Estimated by a model fitted to DFT

With estimated HSE06, we obtain for Be on Si's site next to C on N's site in β-Si3N4 a binding energy of the complex formed via Be_Si(-1) + C_N(0) → Be_Si–C_N(-1) of 1.41 eV.
With surrogate HSE06, we obtain for substitutional silver on the aluminum sublattice next to a copper atom occupying an aluminum site in zinc-blende AlAs a binding energy of the pair in charge state -2 of 0.04 eV.
With ML-r2SCAN, we obtain for Co_i carrying total charge -1 in 4H-SiC a migration barrier of 1.87 eV.
With ML-predicted HSE06, we obtain for Mg on Ga's site next to interstitial Fe in zinc-blende GaAs a pair binding energy for a Fermi level at mid-gap of 0.5 eV.
Calculations on the V_Zr defect next to a single Al atom replacing Zr in monoclinic ZrO2 (space group P21/c) with estimated HSE06 (remark: shallow levels aren't counted) yield a E(-3/-5) − E_VBM of 2.31 eV.
Calculations on diffusing Fe interstitials in the +3 charge state in HfZrO4 (space group Pc) (ordered ferroelectric) with ML-predicted r2SCAN yield a migration enthalpy of 2.47 eV.
Calculations on Si on Hf's site next to interstitial K in polar orthorhombic HfO2 with estimated HSE06 yield a binding energy (attraction positive) for Si_Hf(-2) + K_i(+1) → Si_Hf–K_i(-1) of 1.19 eV.
With ML-estimated r2SCAN, we obtain for vacancy-assisted Fe on Mg sites (with V_Mg) in charge state -1 in rock-salt MgO an activation energy for migration of 2.28 eV.
Calculations on the 1NN complex of As occupying one Ga site with one Ge atom in place of a host In atom in CuAu-I ordered InGaAs2 (space group P-4m2) (an ordered alloy) with estimated HSE06 yield a binding energy (positive if they attract) (As_Ga(+1) + Ge_In(+1) → As_Ga–Ge_In(+2)) of -0.21 eV.
Calculations on a single Cr interstitial with a vacant In site as its nearest neighbour in bixbyite In2O3 with ML-estimated HSE06 (remark: shallow levels aren't counted) yield a transition level above valence band (0/-1) of 2.07 eV.
Calculations on a nearest-neighbor pair of a Cl_i interstitial and substitutional C on the N sublattice in h-BN (space group P63/mmc) with surrogate HSE06 yield a fixed-charge binding energy for C_N(-1) + Cl_i(+1) → C_N–Cl_i(0) of 2.88 eV.
Calculations on a complex of Ba replacing a Be atom and P on the Be site in wurtzite BeO with ML-HSE06 yield a binding energy for Ba_Be(0) + P_Be(+3) → Ba_Be–P_Be(+3) of 0.42 eV.
With estimated HSE06, we obtain for a complex of indium replacing a gallium atom and selenium at an oxygen site in β-Ga2O3 (remark: shallow levels aren't counted) a transition level above valence band (+4/+2) of 0.66 eV.
Calculations on the nearest-neighbour pair of the K_Ga substitutional defect and Sn substituting for Ga in wurtzite GaN (space group P63mc) with surrogate HSE06 (remark: shallow levels aren't counted) yield a 0/-1 thermodynamic level (from VBM) of 1.02 eV.
With ML-predicted r2SCAN, we obtain for substitutional Ni on the Co sublattice diffusing with a Co vacancy in hcp Co a rate-limiting migration barrier of 0.81 eV.
Calculations on Ag on Si's site next to Ag on Si's site in Si-I with ML-estimated HSE06 (remark: shallow levels aren't counted) yield a E(-1/-2) − E_VBM of 1.05 eV.
Calculations on the C_O-K_i pair in bixbyite Y2O3 with ML-predicted HSE06 (remark: shallow levels aren't counted) yield a transition level above valence band (+7/+5) of 1.92 eV.
With ML-HSE06, we obtain for interstitial Pd carrying total charge +2 in zinc-blende CdTe a kinetic barrier to long-range diffusion of 0.6 eV.
Calculations on Hf migration by the interstitial mechanism in ZnTe (space group F-43m) (zinc-blende, charge +4) with ML-estimated r2SCAN yield an energy barrier for diffusion (excluding formation) of 1.71 eV.
With surrogate HSE06 hybrid DFT, we obtain for Li replacing Zn adjacent to the vanadium interstitial in ZnO a binding energy of the complex (isolated defects minus complex) for Li_{Zn}^{-1} + vanadium_{i}^{+1} → (Li_{Zn}–vanadium_{i})^{0} of 1.07 eV.
With ML-HSE06, we obtain for the Mn_Al-Cr_i complex in wurtzite AlN (space group P63mc) a binding energy of the +2 complex of 1.1 eV.
Calculations on the interstitial Ni atom in charge state 0 in SiGe (space group F-43m) (ordered zinc-blende) with estimated r2SCAN yield an activation energy for migration of 0.47 eV.
With surrogate HSE06, we obtain for the B_Si-La_Zr pair in zircon-type ZrSiO4 (remark: shallow levels aren't counted) a (+1/0) level measured from the valence band maximum of 0.15 eV.
With ML-HSE06, we obtain for a complex of a vacancy on the S sublattice and a single K interstitial at nearest-neighbour separation in zinc-blende ZnS (space group F-43m) a binding energy of the neutral pair of 1.62 eV.